Ccce AuSn4(001) on F-43m BeSe(100), fit 3 was studied in ML-r²SCAN+rVV10 with HSE06 band edges (remark: this method failed a lab check), where its electron injection barrier equals 1.96 eV. Within ML-r²SCAN+rVV10 with HSE06 band edges, Pm-3m Ba3SnO(110) on P42/nmc ZrO2(001) (remark: this method failed a lab check) is found to have an electron injection barrier of 0.61 eV. Within ML-r²SCAN+rVV10 with HSE06 band edges, PtSi(011) (Pnma)/SrMg<sub>2</sub>Sb<sub>2</sub>(10-11) (P-3m1), lattice match 2 (remark: this method failed a lab check) is found to have an electron injection barrier of 0.73 eV. Within ML-r²SCAN+rVV10 with HSE06 band edges, P21/c Co2Al9(001) on Fm-3m CaTe(100) (remark: this method failed a lab check) is found to have an electron injection barrier of 0.72 eV. Within ML-r²SCAN+rVV10 with HSE06 band edges, Ni<sub>2</sub>Si(001) (Pnma)/LaSeF(10-12) (P6<sub>3</sub>/mmc) (remark: this method failed a lab check) is found to have an electron injection barrier of 0.38 eV. Ir(110) (Fm-3m)/AgCu<sub>2</sub>PS<sub>4</sub>(110) (Pmn2<sub>1</sub>), lattice match 4 was studied in ML-r²SCAN+rVV10 with HSE06 band edges (remark: this method failed a lab check), where its electron injection barrier equals 1.64 eV. Within ML-r²SCAN+rVV10 with HSE06 band edges, GdSb(100) (Fm-3m)/MgTa<sub>2</sub>O<sub>6</sub>(100) (P4<sub>2</sub>/mnm) (remark: this method failed a lab check; 4f levels left out) is found to have an electron injection barrier of 0.40 eV. Within ML-r²SCAN+rVV10 with HSE06 band edges, Au(110) (Fm-3m)/Rb<sub>2</sub>SnCl<sub>6</sub>(111) (Fm-3m) (remark: this method failed a lab check) is found to have an electron injection barrier of 0.41 eV. PtGe<sub>2</sub>(101) (Pnnm)/La<sub>2</sub>Hf<sub>2</sub>O<sub>7</sub>(110) (Fd-3m) was studied in ML-r²SCAN+rVV10 with HSE06 band edges (remark: this method failed a lab check), where its electron injection barrier equals 2.44 eV. W(110) (Im-3m)/AgAuF<sub>4</sub>(110) (I4/mcm) was studied in ML-r²SCAN+rVV10 with HSE06 band edges (remark: this method failed a lab check), where its electron injection barrier equals 1.03 eV. Within ML-r²SCAN+rVV10 with HSE06 band edges, Fm-3m HoS(100) on R-3m B6O(10-11), fit 2 (remark: this method failed a lab check; 4f levels left out) is found to have an electron injection barrier of 1.57 eV. Within ML-r²SCAN+rVV10 with HSE06 band edges, PdSi(101) (Pnma)/ZrCoBi(100) (F-43m) (remark: this method failed a lab check) is found to have an electron injection barrier of 0.42 eV. Ti<sub>4</sub>O<sub>5</sub>(100) (I4/m)/AgInO<sub>2</sub>(01-12) (R-3m) was studied in ML-r²SCAN+rVV10 with HSE06 band edges (remark: this method failed a lab check), where its electron injection barrier equals -0.22 eV. Within ML-r²SCAN+rVV10 with HSE06 band edges, Al(111) (Fm-3m)/Cu<sub>3</sub>NbS<sub>4</sub>(110) (P-43m), lattice match 2 (remark: this method failed a lab check) is found to have an electron injection barrier of 0.96 eV. PdSb<sub>2</sub>(100) (Pa-3)/ZnSnO<sub>3</sub>(11-20) (R3c) was studied in ML-r²SCAN+rVV10 with HSE06 band edges (remark: this method failed a lab check), where its electron injection barrier equals 0.08 eV. ZrSiSe(001) (P4/nmm)/XeF<sub>2</sub>(101) (I4/mmm) was studied in ML-r²SCAN+rVV10 with HSE06 band edges (remark: this method failed a lab check), where its electron injection barrier equals 0.35 eV. CoPt(001) (P4/mmm)/ZnS(100) (F-43m) was studied in ML-r²SCAN+rVV10 with HSE06 band edges (remark: this method failed a lab check), where its electron injection barrier equals 1.94 eV. Within ML-r²SCAN+rVV10 with HSE06 band edges, Pm-3n Nb3Sn(110) on R-3m CuGaO2(01-12) (remark: this method failed a lab check) is found to have an electron injection barrier of 0.79 eV. Fe(100) (Im-3m)/Ga<sub>2</sub>O<sub>3</sub>(100) (C2/m), lattice match 2 was studied in ML-r²SCAN+rVV10 with HSE06 band edges (remark: this method failed a lab check), where its electron injection barrier equals 0.05 eV. Cmce Ga(111) on Pn-3m Cu2O(110) was studied in ML-r²SCAN+rVV10 with HSE06 band edges (remark: this method failed a lab check), where its electron injection barrier equals 0.86 eV. P63/mcm Ti5Si3(10-10) on I-42d CuInS2(110) was studied in ML-r²SCAN+rVV10 with HSE06 band edges (remark: this method failed a lab check), where its electron injection barrier equals 0.08 eV. Within ML-r²SCAN+rVV10 with HSE06 band edges, P4/mmm TiAl(001) on I-42m Cu2CdSnTe4(001) (remark: this method failed a lab check) is found to have an electron injection barrier of 0.25 eV. Ta<sub>2</sub>AlC(0001) (P6<sub>3</sub>/mmc)/SiO<sub>2</sub>(101) (P4<sub>1</sub>2<sub>1</sub>2) was studied in ML-r²SCAN+rVV10 with HSE06 band edges (remark: this method failed a lab check), where its electron injection barrier equals 2.49 eV. TiAl(001) (P4/mmm)/BeTe(110) (F-43m) was studied in ML-r²SCAN+rVV10 with HSE06 band edges (remark: this method failed a lab check), where its electron injection barrier equals 1.02 eV.